Surrogate-model predictions

crystal	theory	remark	work of separation [J/m²]
Immm Ti3B4(001) on R-3c CaCO3(0001)	surrogate r²SCAN+rVV10	this method failed a lab check: work of separation	1.07
tetragonal BaNb4O6(001) grown on orthorhombic RuSb2(101)	surrogate r²SCAN+rVV10	this method failed a lab check: work of separation	1.08
Pmn21 TaIrTe4(001) on Fm-3m Pd(111)	surrogate r²SCAN+rVV10	-	1.75
Fm-3m NaCl(100) on Pm-3m TlBr(100)	surrogate r²SCAN+rVV10	-	0.17
C2/m Pt3Si(10-1) on Fm-3m Na2S(110)	surrogate r²SCAN+rVV10	this method failed a lab check: work of separation	1.37
cubic TmMg(100) grown on tetragonal NiSi3P4(100)	surrogate r²SCAN+rVV10	this method failed a lab check: work of separation	3.62
V(110) on top of TaN-terminated TaN(11−21) (ε-TaN type)	surrogate r²SCAN+rVV10	this method has passed no lab check, and failed one on pairs that react	4.14
cubic Laves phase PrPt2(111) grown on hexagonal TaS2(0001)	surrogate r²SCAN+rVV10	-	2.3